Formula; Space group; System; Functional; Remark; Result
MoCu₅O₄; P2₁/c; (001) slab; ML-r2SCAN; -; work function 5.1 eV
MoSr₅O₈; Pnnm; (201) slab, from the bulk band edges; ML-HSE06; -; ionization energy 5.1 eV
Ag2CdGeSe4; I-42m; V on Cd's site; ML-DD-RSH-CAM; further charges may be stable; transition level above valence band (+1/0) 0.5 eV
interface of β-(Al₀.₇₅In₀.₂₅)₂O₃ with β-(Al₀.₃₇₅Ga₀.₆₂₅)₂O₃, coherently strained to (2̄01)-oriented β-Al₁.₂₅Ga₀.₇₅O₃; -; -; an ML model of a dielectric-dependent hybrid + SOC; this method failed a lab check; hole barrier from the first layer into the second 0.2 eV
carbon; P6₃/mmc; dilute substitutional aluminum atom (Al_C); ML-r2SCAN+rVV10; -; heat of solution from its element 4.4 eV
iridium in aluminum at 400 K; -; -; ML-r2SCAN; -; free energy of segregation to grain boundaries -0.6 eV
ZnTiTe4; P1; -; ML-r2SCAN+rVV10; -; plasma frequency 1.0 eV
C₉H₁₀NO₁₂Tb; P1̄; -; ML-r2SCAN+rVV10; -; formation energy -1.1 eV per atom
AgGa₂Sc₂Y₂O₂; C2; -; ML-r2SCAN+rVV10; -; formation energy -1.8 eV per atom
TiMgLaN₃; C2/c; -; ML-r2SCAN; -; mean lattice thermal conductivity with one isotope of each element at 300 K by the Boltzmann equation in r2SCAN 6 W/(m K)
Zn₄PdTi₅; Pmmm; -; ML-r2SCAN; -; bulk modulus 123 GPa
monoclinic HfZrO₄(001) [ferroelectric hafnia (100)]/spinel MgAl₂S₄(100); -; -; ML-r2SCAN+rVV10 with HSE06 band edges; -; valence offset (film less substrate) -1.8 eV